Output of a DFT surrogate for possibly hypothetical materials (not simulated directly).

With ML-r2SCAN, we obtain for AlSnSbO6 in P42nm a predicted band gap of 2.57 eV.

Calculations on Li3NbSb2O9 in P-3m1 with ML-r2SCAN yield an enthalpy of formation of -2.08 eV atom⁻¹.

Calculations on dinickel silicide on an aluminum nitride (0001) substrate with ML-r2SCAN yield a γ_int of 2.44 J/m².

Calculations on copper indium sulfide (101) with a Sb2Te(0001) overlayer with ML-r²SCAN+rVV10 with HSE06 band edges (remark: this method failed a lab check) yield an n-type SBH of 0.31 eV.

Calculations on SrHfSnS5 in Imma with ML-r2SCAN yield a static dielectric constant ε0 of 22.2.

With ML-r²SCAN+rVV10, we obtain for amorphous Zr73La19Bi8 oxide (remark: a learned potential made the glass) a mass per unit volume of 5.95 g/cc.

Calculations on Ca2Se3 in R-3m with ML-r2SCAN yield a predicted band gap of 1.26 eV.

With ML-r²SCAN, from the Fermi surface, we obtain for Mg6AgIn3 in P2_1/m a directionally averaged Drude plasma energy of 5.86 eV.

With an ML model of a learned potential, we obtain for Si0.79Y0.21O1.895 glass a density (d) of 2.77 g/cc.

Calculations on PdLa15Se16S8 in P1 with ML-r²SCAN+rVV10 yield a shear modulus of elasticity of 26.6 GPa.

With ML-r2SCAN, we obtain for Ag2GaInO4 in Pmmn an enthalpy of formation of -1.28 eV atom⁻¹.

Calculations on Hf0.61Sn0.21Ge0.18O2 glass with ML-r²SCAN with HSE06's shift (remark: a learned potential made the glass; this method failed a lab check) yield a predicted optical band gap Eg from the Tauc plot of 4.40 eV.

Calculations on interstitial Zr in La2Zr3N6 in C2/m (in the growth that favours it most) with ML-r²SCAN with HSE06 band edges (remark: further charges may be stable) yield a defect formation energy with EF halfway between the VBM and CBM of 0.30 eV.

Calculations on Si16BC14N in P-42m with ML-r2SCAN yield an average lattice thermal conductivity κL at room temperature without isotope scattering (Boltzmann transport equation, r2SCAN) of 306 W m⁻¹ K⁻¹.

Calculations on SiO2-In2O3 glass (25.8 mol% In2O3, balance SiO2) with ML-r2SCAN (remark: a learned potential made the glass) yield a static dielectric constant ε0 of 8.0.

With ML-r2SCAN, we obtain for Sc3NiBiW3O16 in Cmme a bulk modulus of 175 GPa.

With ML-r2SCAN, we obtain for CrAgAl2 in Pmm2 a predicted band gap of 0.00 eV.

Calculations on As28S13Si4Te55 glass with ML-r²SCAN+D3 (remark: a learned potential made the glass) yield a predicted electronic band gap ignoring tail states of 1.12 eV.

Calculations on (BO)2(SbO3)2·5H2O in C2/c with ML-r²SCAN+U+rVV10 yield an average electron effective mass of 0.59 m_e.

Calculations on TaTe2 on InAlP2(001) with ML-r2SCAN yield a γ_int of 0.69 J/m².

With ML-r²SCAN+rVV10, we obtain for MnPtAu6 in C2/m an enthalpy of formation of -0.12 eV atom⁻¹.

Calculations on C4H12I5N in C2/c with ML-r²SCAN+rVV10, without spin-orbit coupling, averaged at 300 K, over all directions yield an avg. mh* of 1.48 m_e.

Calculations on the (010) surface of Ca2HfS4 in Cmmm (from the bulk band edges) with ML-r2SCAN yield an IP of 6.03 eV.

With ML-PBEsol, we obtain for Y3Zn2Si4 in C2/m a shear modulus of elasticity of 66 GPa.

Calculations on the interface of β-(Al0.25Ga0.75)2O3 with β-Al0.25In0.25Ga1.5O3 on a (−201) β-Al0.5In0.5GaO3 substrate with an ML model of a dielectric-dependent hybrid+SOC (remark: this method failed a lab check) yield a band offset VBM(first layer) − VBM(second layer) of -0.05 eV.

Calculations on S in Pt at 400 K with ML-r2SCAN yield a grain boundary segregation free energy of -1.29 eV.

Calculations on amorphous SiO2/HfO2 with an oxide layer of 75% Cs and 25% Ba with ML-r2SCAN (remark: a learned potential made the glass; this method failed a lab check; the HfO2 is largely crystalline) yield a gate threshold voltage shift of -2.076 V.

Calculations on a Li atom occupying a Mg lattice site (Li_Mg) in magnesium orthosilicate in Pnma with ML-HSE06 (remark: further charges may be stable) yield an acceptor ionization energy (0/1-) of 0.89 eV.

With ML-HSE06 on a learned potential's paths, we obtain for S vacancy hopping in SrZnAl2S5 in P2_1/c (ion charge: -2, path: the easiest) a migration energy barrier of 0.99 eV.

Calculations on crystalline V3ZrC4 deposited on a-Al2O3 with ML-r2SCAN (remark: a learned potential made the glass) yield a work of adhesion Wad for rigid separation of 1.12 J/m².

With ML-r2SCAN, we obtain for Ti8V3O3N in R-3m a bulk modulus of 174 GPa.

Calculations on Y8Pd4Pt4Au7 in P-3m1 with ML-r2SCAN yield a plasma energy ħω_p of 3.29 eV.